Sr2AgSb2 (C2/m)
functional: ML-r²SCAN+rVV10
R at λ = 450 nm: 45.1 %

BaSr₂Ni₃SnPd₂ (P6₃/mmc)
functional: ML-DFT (r2SCAN)
R at λ = 450 nm: 46.8 %

V₁₂Al₃Sn (P6₃/mcm)
functional: ML-DFT (r2SCAN)
R at λ = 450 nm: 55.7 %

NdCoGa (P4/nmm)
functional: ML-DFT (r2SCAN)
R at λ = 450 nm: 45.7 %

NiBIr7O7F20 (Pmma)
functional: ML-r²SCAN+rVV10
R at λ = 450 nm: 15.0 %

Sc₈Al₃Fe₄Co (I4/mmm)
functional: ML-DFT (r2SCAN)
R at λ = 450 nm: 48.4 %

Sc₄Pd₂Zn₅ (P2/m)
functional: ML-DFT (r2SCAN)
R at λ = 450 nm: 47.5 %

Sr4La2Ga3 (C2/m)
functional: ML-DFT (r2SCAN)
R at λ = 450 nm: 53.1 %

Mg₄Sc₈AlSn₃ (Fm-3m)
functional: ML-DFT (r2SCAN)
R at λ = 450 nm: 47.4 %

SrNiCrGa₂ (P4/nmm)
functional: ML-DFT (r2SCAN)
R at λ = 450 nm: 50.4 %

Lu₃GaAg₃Sn₃Au₃ (P6₃mc)
functional: ML-DFT (r2SCAN)
R at λ = 450 nm: 57.0 %

Y₂Au₄InGa₃ (P-4m2)
functional: ML-DFT (r2SCAN)
R at λ = 450 nm: 46.4 %

BaCa₂ScAg₇ (P4/mbm)
functional: ML-DFT (r2SCAN)
R at λ = 450 nm: 58.5 %

Y₅PtSe₅ (P-3m1)
functional: ML-DFT (r2SCAN)
R at λ = 450 nm: 18.8 %

Tb₃Au₅Zn (Cmcm)
functional: ML-DFT (r2SCAN)
R at λ = 450 nm: 46.9 %

HoMgZn₂Si₂ (P-3m1)
functional: ML-DFT (r2SCAN)
R at λ = 450 nm: 53.6 %